Mn4Po3As2Pb9(010) surface (Cmcm) | ML-r2SCAN+rVV10 | surface energy 0.36 J/m2
Zr3TiSn4O12(100) surface (P1) | ML-r2SCAN meta-GGA | surface energy 0.61 J/m2
B4Se5(011) surface (Pna2_1) | ML-r2SCAN+D4 | surface energy 0.41 J/m2
Mg2HfSn (P4/mmm), (112) surface | ML-r2SCAN meta-GGA | surface energy 1.04 J/m2